Values estimated by a neural network for possibly hypothetical materials

With ML-r²SCAN+rVV10 and r²SCAN, we obtain for CdCs2SnTe4 [I-42m, No. 121] a max. longitudinal piezo coefficient d of 2.9 pC/N. Calculations on K3O5Re [P3_121, No. 152] with ML-r2SCAN yield a max. longitudinal piezo coefficient d of 10.9 pC/N. Calculations on AlHo3O6 [Cmc2_1, No. 36] with ML-r²SCAN and HSE06 yield a max. longitudinal piezo coefficient d of 2.2 pC/N. With ML-r²SCAN and HSE06, we obtain for Ag3F25Na2Ni4Zn6 [I-4, No. 82] a max. longitudinal piezo coefficient d of 2.2 pC/N. Calculations on Pt5Sb5Ta4 [I-4, No. 82] with ML-r2SCAN yield a max. longitudinal piezo coefficient d of 1.8 pC/N. Calculations on Ag2B2Se3S [P321] with ML-r2SCAN yield a max. longitudinal piezo coefficient d of 6.2 pC/N. Calculations on Ca2O7Ti2 [Ima2, No. 46] with ML-r²SCAN and HSE06 yield a max. longitudinal piezo coefficient d of 16.6 pC/N. With ML-r2SCAN, we obtain for Al5As3Se3 [Pmm2, No. 25] a max. longitudinal piezo coefficient d of 2.2 pC/N. Calculations on BaO6PdTe [P312, No. 149] with ML-r2SCAN yield a max. longitudinal piezo coefficient d of 3.9 pC/N. With ML-r2SCAN, we obtain for Au4Sn4Zr3 [I-42m, No. 121] a max. longitudinal piezo coefficient d of 1.2 pC/N. With ML-r2SCAN, we obtain for I2InO3RbZn2 [R32, No. 155] a max. longitudinal piezo coefficient d of 3.3 pC/N. Calculations on Cu2OScSe3Si [Cm, No. 8] with ML-r2SCAN yield a max. longitudinal piezo coefficient d of 6.6 pC/N. Calculations on RaZn3Se4 [P3121] with ML-r²SCAN+rVV10 and r²SCAN yield a max. longitudinal piezo coefficient d of 1.3 pC/N. Calculations on Be2N4WZn [I-42m, No. 121] with ML-r2SCAN yield a max. longitudinal piezo coefficient d of 1.4 pC/N. Calculations on Cu4MnS7Si2 [C2, No. 5] with ML-r²SCAN and PBEsol+U yield a max. longitudinal piezo coefficient d of 1.8 pC/N. With ML-r2SCAN, we obtain for MgBe2S3 [Imm2] a max. longitudinal piezo coefficient d of 1.5 pC/N.